Learned estimates of DFT results for known or invented materials.

| Crystal | Symmetry | Case | Method | Remark | Result |
|---|---|---|---|---|---|
| RbLaMg2ZnTe5 | P21 | - | ML-HSEsol | - | electronic part of the relative permittivity (ε$_{el}$) 5.78 |
| Rb$_2$SiP$_2$ | Ibam | - | ML-r²SCAN and r²SCAN+rVV10 | - | electronic part of the relative permittivity (ε$_{el}$) 5.04 |
| KNbO$_3$/SrHf$_{0.75}$Ti$_{0.25}$O$_3$ heterojunction (substrate: SrHf$_{0.75}$Ti$_{0.25}$O$_3$(001)) | - | - | an ML model of a dielectric-dependent hybrid with spin–orbit coupling | this method failed a lab check | valence band offset of KNbO$_3$ with respect to SrHf$_{0.75}$Ti$_{0.25}$O$_3$ 0.45 eV |
| bilayer Nb2NiS6 | - | - | ML-r²SCAN+rVV10 | this method failed a lab check | work of separation W$_{sep}$ 0.340 J/m^2 |
| Ca5Ga27Ir6Pt4Au18 | P21/m | - | ML-DFT-r2SCAN | - | plasma energy 3.44 eV |
| LaRh$_2$Ir$_3$ | P6/mmm | neutral point defect V$_\text{Rh}$, Rh-rich | ML-DFT-r2SCAN | - | formation energy E$_f$ 1.15 eV |
| SrNb$_2$V$_2$O$_{11}$ | Cc | - | ML-DFT-r2SCAN | - | electron effective mass m* 1.40 m₀ |
| RbPbCrS$_4$ | P2$_1$/m | - | ML-r²SCAN+rVV10 | - | electron effective mass m* 1.10 m₀ |
| KTl$_2$AuO$_2$ | Pnnm | - | ML-r²SCAN+rVV10 | - | hole effective mass 1.06 m₀ |
| amorphous Mg76C24 oxide | - | - | ML-r²SCAN with HSE06's shift | a learned potential made the glass; this method failed a lab check | estimated Tauc bandgap E$_g$ 5.11 eV |
| glassy silicon-antimony-selenium (34 at.% Si, 17 at.% Sb and 49 at.% Se) | - | - | ML-DFT-HSE06 | a learned potential made the glass | estimated band gap E$_g$ excluding band-tail states 2.08 eV |
| La15Lu2Sn9I7 | Pm | (10-1) surface | ML-DFT-r2SCAN | - | E$_{surf}$ 0.52 J/m^2 |
| ZrCu5 on InGaAs2(110) | - | - | ML-DFT-r2SCAN | - | interface energy 0.52 J/m^2 |
| LaZn | Pm$\bar{3}$m | - | ML-DFT-PBEsol | - | bulk resistivity at room temperature 57 micro-ohm cm |
| YHfZr$_3$Sc$_3$Pd$_4$ | I$\bar{4}$2m | - | ML-DFT-r2SCAN | - | formation energy per atom -0.50 eV/atom |
| C6H14O2S2 | P1 | - | ML-r²SCAN, averaged at 300 K, over all directions | - | average effective mass of holes 6.6 m₀ |
| YOF(0001) with a Ni(111) overlayer | - | - | ML-r²SCAN+rVV10 | this method failed a lab check | W$_{sep}$ 0.55 J/m^2 |
| KSrYGe$_2$O$_7$ | P2$_1$/c | - | ML-DFT-HSE06 | - | estimated energy gap 5.58 eV |
| C$_7$H$_4$N$_2$F$_2$ | P3 | - | ML-DFT-r2SCAN | - | hole effective mass 6.6 m₀ |
| Ca$_2$MgAs$_2$ | Cmc2$_1$ | point defect Te$_\text{As}$ | ML-DFT-HSE06 | further charges may be stable | (0/+1) level relative to the valence band maximum 1.89 eV |
| Y$_{13}$Mg$_2$ZnFeNi$_6$ | Fm$\bar{3}$m | - | ML-DFT-r2SCAN | - | formation energy per atom -0.17 eV/atom |
| Cs4MgCuF8 | I4/mmm | - | ML-r²SCAN+rVV10 | - | electron effective mass m* 15.2 m₀ |
| NaHf$_2$N$_3$(1 3 0) slab | Immm | - | ML-DFT-r2SCAN | - | ionization energy 3.82 eV |
| Ba$_2$Lu$_2$Tl$_4$O$_{11}$ | P3m1 | - | ML-r²SCAN+U | - | shear modulus G 38.4 GPa |
| K$_2$AgBiCl$_6$(1 1 0) slab | Fm$\bar{3}$m | - | ML-r²SCAN+rVV10 | - | E$_{surf}$ 0.27 J/m^2 |
| Rb$_4$Dy$_4$Zn$_4$Se$_9$S$_3$(1 1 0) slab | Cmcm | - | ML-r²SCAN+rVV10 | - | E$_{surf}$ 0.60 J/m^2 |
| Ba$_3$Cd$_2$Sc$_2$P$_2$O$_5$ | I4/mmm | temperature: 300 | ML-DFT-r2SCAN | - | average lattice thermal conductivity κ$_L$ at 300 K without isotope scattering (Boltzmann transport equation, r2SCAN) 3.04 W/m·K |
| NaSr5GeSe5 | P2 | - | ML-r²SCAN and r²SCAN+rVV10 | - | static dielectric constant κ 12.4 |
| YTiCu$_5$Bi$_2$Ir$_5$ | P1 | - | ML-r²SCAN+rVV10 | - | bulk modulus K 158 GPa |
| HfPd5Sb | P4/mmm | - | ML-DFT-r2SCAN | - | bulk resistivity at room temperature 29.3 micro-ohm cm |
| Ag$_7$CdY$_8$Hf$_8$S$_{32}$ | I4mm | - | ML-DFT-HSE06 | - | estimated energy gap 0.00 eV |
| crystalline WZrC$_2$/a-HfO$_2$ gate stack | - | - | ML-DFT-r2SCAN | a learned potential made the glass | W$_{sep}$ (unrelaxed) 1.85 J/m^2 |